Properties predicted by machine learning for materials that may not exist (not first-principles results):

ML-r2SCAN+D3 run on amorphous Si–As–Te–Se (8 at.% Si, 6 at.% As, 62 at.% Te and 24 at.% Se) (remark: a learned potential made the glass) finished: formation energy = 0.02 eV/atom